Estimates for ideal, clean interfaces

| compound | theory | remark | ideal work of separation [J/m²] |
|---|---|---|---|
| Pnma Ni2Si(001) on top of Cmcm ScGe(010) | ML-predicted r²SCAN+rVV10 | - | 3.1 |
| Im-3m W(110) on top of Pm-3m NdCd(111) | ML-predicted r²SCAN+rVV10 | - | 3.2 |
| Bi(0001) on Si2N2O(010) (sinoite structure) | ML-predicted r²SCAN+rVV10 | this method failed its lab check | 0.4 |
| F-43m ZnSe(110) on R-3m RbDyS2(0001) | ML-predicted r²SCAN+rVV10 | - | 0.2 |
| P4/mmm CoPt(100) on top of P63/mmc Tm(0001) | ML-predicted r²SCAN+rVV10 | - | 5 |
| P42/mnm V8N(100) on Pnma GdAlO3(001) | ML-predicted r²SCAN+rVV10 | this method failed a lab check: work of separation | 2.7 |
| Im-3m Na(110) on Pm-3m ScPd3(100) | ML-predicted r²SCAN+rVV10 | - | 1.7 |
| I4/mcm Mo5Si3(110) on Pnnm FeP2(010) | ML-predicted r²SCAN+rVV10 | this method failed a lab check: work of separation | 3.3 |
| P6/mmm LaCu2(10-11) on top of Pm-3m SrMg(100) | ML-predicted r²SCAN+rVV10 | - | 1.6 |
| P4/mmm FePt(001) on top of P-6m2 WN(10-12) | ML-predicted r²SCAN+rVV10 | - | 5.3 |
| Pbcm CaNb2O4(100) on top of I4/m Ba2CaWO6(110) | ML-predicted r²SCAN+rVV10 | - | 1.5 |
| F-43m CuCl(110) on P63/mmc CuScO2(11-20) | ML-predicted r²SCAN+rVV10 | - | 0.9 |
| P-3m1 BaMg2Sb2(0001) on R-3c Cr2O3(0001) | ML-predicted r²SCAN+rVV10 | - | 2.6 |
| I4/mcm Hf2Si(101) on top of I4/mmm Dy2O2Te(103) | ML-predicted r²SCAN+rVV10 | this method failed a lab check: work of separation | 1.8 |
| I4/mcm Ni2B(101) on top of Pm-3m LaCd(100) | ML-predicted r²SCAN+rVV10 | - | 3.7 |
| R-3m KSmS2(0001) on top of Pnma Bi2S3(100) | ML-predicted r²SCAN+rVV10 | - | 0.3 |